Estimates for ideal, clean interfaces

Ba₃SnO(111) covered by chromium aluminum carbide (0001) was studied in surrogate r2SCAN+rVV10, where its work of separation equals 2.3 J/m2.

InGaSb₂(001) [zincblende (100)] covered by RbSmSe₂(101̄4) was studied in surrogate r2SCAN+rVV10, where its work of separation equals 0.6 J/m2.

Within surrogate r2SCAN+rVV10, lanthanum fluorosulfide (001) covered by Ru₅Si₃(100) (remark: this method failed a lab check: work of separation) is found to have a work of separation of 1.8 J/m2.

Within surrogate r2SCAN+rVV10, platinum digermanide (010) covered by Ni₂In₃(101̄0) is found to have a work of separation of 2.2 J/m2.

Within surrogate r2SCAN+rVV10, Sr₂SnS₄(100) covered by copper aluminum disulfide (110) is found to have a work of separation of 0.8 J/m2.

Within surrogate r2SCAN+rVV10, silica(001) (P4₁2₁2) covered by rubidium bromide (100) is found to have a work of separation of 1.2 J/m2.

Within surrogate r2SCAN+rVV10, Pm-3m LuMg(110) on R-3m NaInSe2(10-11) (remark: this method failed a lab check: work of separation) is found to have a work of separation of 1.9 J/m2.

Within surrogate r2SCAN+rVV10, tin(100) covered by PtCoO₂(011̄2) is found to have a work of separation of 1.6 J/m2.

YPd₃(110) covered by palladium monotelluride (101̄0) was studied in surrogate r2SCAN+rVV10, where its work of separation equals 2.5 J/m2.

Within surrogate r2SCAN+rVV10, Nb(110) on TiC(110) (rock salt structure) (remark: this method has passed no lab check, and failed one on pairs that react) is found to have a work of separation of 5 J/m2.

Within surrogate r2SCAN+rVV10, Fm-3m Rh(110) on R-3m MgAl2Se4(0001) (remark: this method failed a lab check: work of separation) is found to have a work of separation of 1.1 J/m2.

Within surrogate r2SCAN+rVV10, thorium oxysulfide (001) covered by PZT 50/50 (110) [perovskite (100)] is found to have a work of separation of 1 J/m2.

dicobalt boride (211) covered by aluminum(111) was studied in surrogate r2SCAN+rVV10, where its work of separation equals 3.9 J/m2.

a film of palladium(111) on β-gallia-type gallium oxide (010) was studied in surrogate r2SCAN+rVV10 (remark: this method failed a lab check: a work of adhesion's change between two substrates), where its work of separation equals 1.8 J/m2.

RuAl₂(111) covered by dititanium nitride (210) was studied in surrogate r2SCAN+rVV10 (remark: this method failed a lab check: work of separation), where its work of separation equals 3.1 J/m2.

TiAlN₂(001) [rock salt (100)] covered by YbHg(110) was studied in surrogate r2SCAN+rVV10, where its work of separation equals 1.7 J/m2.

Im-3m Cs(100) on Fm-3m SnTe(100) was studied in surrogate r2SCAN+rVV10 (remark: this method failed a lab check: work of separation), where its work of separation equals 0.6 J/m2.

Within surrogate r2SCAN+rVV10, ErMg(100) covered by SrSn(010) is found to have a work of separation of 1.1 J/m2.

AlGaN₂(010) [wurtzite (10-10)] covered by boron phosphate (100) was studied in surrogate r2SCAN+rVV10, where its work of separation equals 0.5 J/m2.

Within surrogate r2SCAN+rVV10, rubidium azide (001) covered by silver bromide (100) is found to have a work of separation of 0.2 J/m2.

magnesium(101̄0) covered by palladium silicide (101̄0) was studied in surrogate r2SCAN+rVV10, where its work of separation equals 2.4 J/m2.

lithium sulfide (110) covered by gold(I) iodide (001) was studied in surrogate r2SCAN+rVV10, where its work of separation equals 0.2 J/m2.

ditungsten boride (211) covered by diiridium phosphide (100) was studied in surrogate r2SCAN+rVV10, where its work of separation equals 5.9 J/m2.

Within surrogate r2SCAN+rVV10, trigonal lanthanum oxide (011̄1) covered by AuSn(0001) (remark: this method failed a lab check: work of separation) is found to have a work of separation of 0.9 J/m2.

Within surrogate r2SCAN+rVV10, yttrium tetraboride (100) covered by titanium nitride (100) is found to have a work of separation of 1.5 J/m2.

a film of ruthenium(0001) on MgB-terminated magnesium diboride (101̄4) was studied in surrogate r2SCAN+rVV10 (remark: this method has passed no lab check, and failed one on pairs that react), where its work of separation equals 3.6 J/m2.

I-4 Zr3Te(110) on Pm-3n Mo3Si(110) was studied in surrogate r2SCAN+rVV10, where its work of separation equals 4.6 J/m2.

FeNi₃(111) covered by palladium monotelluride (101̄0) was studied in surrogate r2SCAN+rVV10, where its work of separation equals 2.3 J/m2.

SrHg(110) covered by molybdenum mononitride (112̄0) was studied in surrogate r2SCAN+rVV10, where its work of separation equals 2 J/m2.

Ho₂O₂Se(0001) covered by TiTc(111) was studied in surrogate r2SCAN+rVV10 (remark: this method failed a lab check: work of separation), where its work of separation equals 2 J/m2.

Within surrogate r2SCAN+rVV10, Zr₅Al₃C(101̄0) covered by terbium(101̄1) is found to have a work of separation of 2.5 J/m2.

copper gallium diselenide (101) covered by nickel carbide (011̄2) was studied in surrogate r2SCAN+rVV10 (remark: this method failed a lab check: work of separation), where its work of separation equals 2.1 J/m2.